Estimated by a model fitted to DFT

Q: What does ML-estimated r²SCAN+rVV10 give for Ag(001) on top of ZrN(110) (remark: this method has passed no lab check, and failed one on pairs that react)?
A: The work of separation is 2.11 J/m².

Task: estimate the ML-estimated r²SCAN+rVV10 result for tetragonal TiAl(001) deposited on orthorhombic PtSi(011).
Answer: work of separation 3.83 J/m²

Task: estimate the ML-estimated r²SCAN+rVV10 result for tetragonal Si₃Ge(112) [diamond structure (110)] deposited on orthorhombic ZrGeTe₄(010).
Answer: work of separation 0.78 J/m²

Q: What does ML-estimated r²SCAN+rVV10 give for CuPd(110) on TiB(101) (FeB structure) (remark: this method has passed no lab check, and failed one on pairs that react)?
A: The work of separation is 3.66 J/m².

Q: What does ML-estimated r²SCAN+rVV10 give for cubic Cu(111) deposited on hexagonal Y₅Ge₃(0001)?
A: The work of separation is 2.34 J/m².

Task: estimate the ML-estimated r²SCAN+rVV10 result for Cmcm YSi(010) on P42/mnm IrO2(100).
Answer: work of separation 4.97 J/m²

Q: What does ML-estimated r²SCAN+rVV10 give for tetragonal NbPd₃(001) deposited on hexagonal ScB₂(0001)?
A: The work of separation is 5.72 J/m².

Task: estimate the ML-estimated r²SCAN+rVV10 result for rhombohedral Zr₃O(0001) deposited on tetragonal TaO₂(100).
Answer: work of separation 3.07 J/m²

Q: What does ML-estimated r²SCAN+rVV10 give for hexagonal Dy(101̄0) deposited on hexagonal AlN(112̄0) (remark: this method failed a lab check: work of separation)?
A: The work of separation is 2.38 J/m².

Task: estimate the ML-estimated r²SCAN+rVV10 result for orthorhombic ScGe₂(010) deposited on rhombohedral BiAlO₃(112̄0) (remark: this method failed a lab check: work of separation).
Answer: work of separation 2.48 J/m²

Task: estimate the ML-estimated r²SCAN+rVV10 result for Pm-3m TmMg(110) on P63/mmc BN(0001) (remark: this method failed a lab check: work of separation).
Answer: work of separation 0.54 J/m²

Q: What does ML-estimated r²SCAN+rVV10 give for cubic YNi₂(111) deposited on cubic NiMnSb(100)?
A: The work of separation is 3.31 J/m².

Task: estimate the ML-estimated r²SCAN+rVV10 result for trigonal MgI₂(0001) deposited on cubic LiI(110).
Answer: work of separation 0.14 J/m²

Q: What does ML-estimated r²SCAN+rVV10 give for rhombohedral PdCoO₂(0001) deposited on cubic PbF₂(111) (remark: this method failed a lab check: work of separation)?
A: The work of separation is 1.32 J/m².

Q: What does ML-estimated r²SCAN+rVV10 give for tetragonal NbP(103) deposited on hexagonal Ti₅Si₃(101̄0)?
A: The work of separation is 3.83 J/m².

Task: estimate the ML-estimated r²SCAN+rVV10 result for C2/m Ni3Sn4(001) on Fm-3m LiF(100) (remark: this method failed a lab check: work of separation).
Answer: work of separation 0.34 J/m²

Task: estimate the ML-estimated r²SCAN+rVV10 result for cubic NdMg₂(100) deposited on tetragonal SrHBr(001) (remark: this method failed a lab check: work of separation).
Answer: work of separation 0.43 J/m²

Task: estimate the ML-estimated r²SCAN+rVV10 result for rhombohedral HgIn(101̄4) deposited on tetragonal Cr₅B₃(112).
Answer: work of separation 2.7 J/m²

Q: What does ML-estimated r²SCAN+rVV10 give for hexagonal Ti₂AlN(0001) deposited on cubic Nb(110)?
A: The work of separation is 4.88 J/m².

Q: What does ML-estimated r²SCAN+rVV10 give for cubic Ac(110) deposited on monoclinic MoO₂(100)?
A: The work of separation is 2.18 J/m².

Task: estimate the ML-estimated r²SCAN+rVV10 result for hexagonal SrIn₂P₂(0001) deposited on cubic K₂SnCl₆(110).
Answer: work of separation 0.91 J/m²

Task: estimate the ML-estimated r²SCAN+rVV10 result for Zr(0001) on top of β-gallia-structured Ga₂O₃(010) (remark: this method failed a lab check: a work of adhesion's change between two substrates).
Answer: work of separation 4.22 J/m²

Task: estimate the ML-estimated r²SCAN+rVV10 result for hexagonal MoP(0001) deposited on tetragonal NbP(001).
Answer: work of separation 4.81 J/m²

Q: What does ML-estimated r²SCAN+rVV10 give for hexagonal Pt₂Si₃(0001) deposited on orthorhombic Zr₃AlN(021)?
A: The work of separation is 3.69 J/m².

Q: What does ML-estimated r²SCAN+rVV10 give for tetragonal Nb₃Si₂(110) deposited on monoclinic Pt₆Si₅(001)?
A: The work of separation is 4.03 J/m².

Q: What does ML-estimated r²SCAN+rVV10 give for Fm-3m Co2FeSi(110) on Fm-3m Ag(100)?
A: The work of separation is 2.56 J/m².

Task: estimate the ML-estimated r²SCAN+rVV10 result for cubic NiAl(111) deposited on trigonal Mg₃Sb₂(0001) (remark: this method failed a lab check: work of separation).
Answer: work of separation 2.25 J/m²

Task: estimate the ML-estimated r²SCAN+rVV10 result for I4/mmm Hf3Te2(001) on Pbca ZnAs(100) (remark: this method failed a lab check: work of separation).
Answer: work of separation 0.38 J/m²

Q: What does ML-estimated r²SCAN+rVV10 give for Rh(111) on top of W-terminated W₂B(001) (remark: this method has passed no lab check, and failed one on pairs that react)?
A: The work of separation is 6.26 J/m².

Q: What does ML-estimated r²SCAN+rVV10 give for hexagonal WS₂(0001) deposited on rhombohedral Sb₂TeSe₂(0001)?
A: The work of separation is 0.3 J/m².

Task: estimate the ML-estimated r²SCAN+rVV10 result for monoclinic TaAs₂(201̄) deposited on rhombohedral SrNiF₆(112̄0) (remark: this method failed a lab check: work of separation).
Answer: work of separation 1.31 J/m²

Q: What does ML-estimated r²SCAN+rVV10 give for orthorhombic Bi₂GeO₅(100) deposited on tetragonal SmSF(001)?
A: The work of separation is 1.04 J/m².